Neural-network predictions for real and hypothetical materials (not first-principles results)

Compound & Symmetry & Functional & Estimated band gap E$_{g}$ [eV] \\
\hline
C$_{12}$H$_{18}$IN & #164 & ML-HSE & 4.21 \\
CdCuCa$_{14}$O$_{16}$ & #47 & ML-HSE & 3.04 \\
Nb$_{3}$PdTe$_{6}$ & #182 & ML-HSE & 0.00 \\
Cd2Sn3Se8 & C2/m & ML-HSE & 0.82 \\
Bi$_{2}$WCa & #129 & ML-HSE & 0.00 \\
CaBeF4 & I41/amd & ML-HSE & 10.05 \\
NpLa$_{2}$CuO$_{8}$ & #10 & ML-HSE & 1.87 \\
GaZnSbTe & #8 & ML-HSE06+D3 & 1.40 \\